rhombohedral CIPSe(11-20) surface (space group R-3, No. 148) / ML-r²SCAN+rVV10 / surface energy 0.4 J/m²
orthorhombic Sr3AlSb3(001) surface (space group Cmce, No. 64), from the bulk band edges / ML-DFT-HSE06 / ionization energy 3.8 eV
triclinic ZrF4·3H2O(110) surface (space group P-1, No. 2) / ML-r²SCAN+rVV10 / surface energy 0.3 J/m²
monolayer BiOCl on Cu(111) / ML-r²SCAN+rVV10 / unrelaxed work of separation 0.4 J/m²
monoclinic Ti4AsTe5(100) surface (space group C2/m, No. 12) / an ML model of the study of adsorption in HSE06+D4 (starting from r²SCAN's structures) / adsorption energy of H by HSE06+D4 0.4 eV
P6/mmm LaGa2(0001) on I-4 InPS4(100) / ML-r²SCAN+rVV10 with HSE06 band edges (remark: this method failed a lab check) / electron barrier 1.3 eV
triclinic Eu6ZrTi2Bi12O42 (space group P1, No. 1) / ML-DFT-HSE06 / estimated band gap 0.5 eV
orthorhombic CaAcPd4(011) surface (space group Immm, No. 71) / ML-DFT-r2SCAN / surface energy 1.1 J/m²
tetragonal tin (space group I41/amd, No. 141), dilute Zr solute / ML-DFT-r2SCAN / heat of solution from its element 0.2 eV
tetragonal AgRu2Au2Sr4(101) surface (space group I4mm, No. 107) / ML-DFT-r2SCAN / surface energy 0.7 J/m²
rhombohedral Li2Zn2Se3 (space group R-3m, No. 166) / ML-DFT-HSE06 / estimated band gap 2.3 eV
orthorhombic InPbGe(112) surface (space group Cmcm, No. 63) / ML-DFT-r2SCAN / surface energy 0.4 J/m²